Rough figures, taken from calculations and perturbed at random.

The approximate r²SCAN+rVV10 functional places the ideal work of separation for a trigonal HfS2(0001)/β-TeO3(0001) stack at 1.15 J/m^2.
The p-SBH for a crystalline Al3V electrode on HfO2, with 4.5 interfacial O atoms per nm² (remark: a learned potential made the glass; doubtful), according to approximate r²SCAN with HSE06 band edges, is 4.15 eV.
Using approximate r²SCAN with HSE06 band edges, we find that the p-SBH for a film of TaGe2 on AlGaN2(0001) (remark: this method failed its lab check) is about 1.98 eV.
Next is the Ca-Zn pair (Ca(Ga)–Zn(Ga)) in monoclinic gallium oxide, where approximate PBE0 puts the ε(1-/0) − Ev at 1.52 eV.
Applied to the Al-Nb pair (Al(Sn)–Nb(Sn)) in cassiterite (tin dioxide), approximate PBE0 gives the complex binding energy for (Al(Sn)-Nb(Sn))^{0} from Al(Sn)^{1-} + Nb(Sn)^{1+} (positive if bound) as about 0.2 eV.
Method: approximate r²SCAN+rVV10; property: unrelaxed work of adhesion; structure: single-layer SnSe2 supported on Al(111) (remark: the sheet didn't stay whole); value: about 4.52 J/m^2.
Q: What is the approximate r2SCAN meta-GGA solute segregation energy ΔE_seg referenced to a bulk-like site in Ge for the Ge/Si0.25Ge0.75(001) heterojunction with an interfacial Ge or Si atom replaced by B (1.59 x 10^14 cm^-2) (remark: the alloy is an ordered stand-in)? A: about 0.05 eV.
With exchange and correlation described by approximate r2SCAN meta-GGA, the ε(1-/0) − Ev for Hf on Al's site in wurtzite AlN (P63mc) is 4.84 eV.
For the Cd-Li pair (Cd(Ga)–Li(i)) in gallium nitride (GaN), approximate HSE06 hybrid DFT gives the ε(0/1+) − Ev as about 0.12 eV.
The approximate HSE06 hybrid DFT data give the metastable Ec − ε(2+/3+) for Si on Ga's site next to a vacancy of O in β-Ga2O3 (C2/m) (remark: Si_Ga–v_O(+3) has rearranged away from the named sites) as about 0.37 eV.
